ML-DFT-r2SCAN gives a neutral Ag vacancy in Ca4PdAg3 (space group P4/mmm) (Ag-rich) a formation energy of 0.61 eV. ML-DFT-r2SCAN predicts that a neutral O vacancy in Ta2ON2 (space group Imm2) (O-rich) has a formation energy of 5.22 eV. ML-DFT-r2SCAN gives a neutral vacant Ag site (Vac_Ag) in orthorhombic ordered Ag₃Sn₀.₆Ge₀.₄ (space group No. 25) (Ag-rich) a formation energy of 0.22 eV. ML-DFT-r2SCAN predicts that a neutral Ga vacancy in SrGa4O7 (space group C2/c) (Ga-rich) has a formation energy of 8.92 eV. ML-DFT-r2SCAN gives a neutral S vacancy in Na2BeSnS4 (space group I-4) (S-rich) a formation energy of 1.83 eV. ML-DFT-r2SCAN predicts that a neutral vacant O site (Vac_O) in monoclinic Bi₆Sr₃O₁₁F₂ (space group No. 4) (O-rich) has a formation energy of 3.20 eV. ML-DFT-r2SCAN gives a neutral vacant N site (Vac_N) in monoclinic Ga₂Mg₃N₄ (space group No. 15) (N-rich) a formation energy of 3.06 eV. ML-DFT-r2SCAN predicts that a neutral vacant Sb site (Vac_Sb) in cubic Zn₃Cu₂Sb (space group No. 227) (Sb-rich) has a formation energy of 0.58 eV. ML-r²SCAN+rVV10 gives a neutral vacant Se site (Vac_Se) in monoclinic Na₂GeSe₃ (space group No. 14) (Se-rich) a formation energy of 1.34 eV. ML-r²SCAN+rVV10 predicts that a neutral vacant Pt site (Vac_Pt) in monoclinic Pt₅Ba₇ (space group No. 12) (Pt-rich) has a formation energy of 1.28 eV. ML-DFT-r2SCAN predicts that a neutral vacant Ba site (Vac_Ba) in orthorhombic NiBaOSe (space group No. 63) (Ba-rich) has a formation energy of 5.94 eV. ML-DFT-r2SCAN predicts that a neutral vacant O site (Vac_O) in orthorhombic Mn₅SrK₆O₁₉ (space group No. 62) (O-rich) has a formation energy of 0.56 eV. ML-DFT-r2SCAN predicts that a neutral C vacancy in Nb2CN (space group P63/mmc) (C-rich) has a formation energy of 0.55 eV. ML-DFT-r2SCAN predicts that a neutral vacant Zn site (Vac_Zn) in monoclinic Ga₅Zn₄Ag (space group No. 12) (Zn-rich) has a formation energy of 0.10 eV. ML-DFT-r2SCAN gives a neutral vacant Tb site (Vac_Tb) in tetragonal TiTbSi (space group No. 129) (Tb-rich) a formation energy of 3.63 eV. ML-DFT-r2SCAN predicts that a neutral vacant O site (Vac_O) in hexagonal Ga₃AlHf₃BO₆ (space group No. 194) (O-rich) has a formation energy of 5.69 eV.